Surrogate-model predictions

Crystal & System & Functional & Remark & Trap level E$_t$ − E$_v$ (+1/0) [eV] \\
\hline
bixbyite In$_2$O$_3$ & (F$_\text{i}$ + O$_\text{i}$) complex & estimated DFT-HSE06 & shallow levels aren't counted & 1.03 \\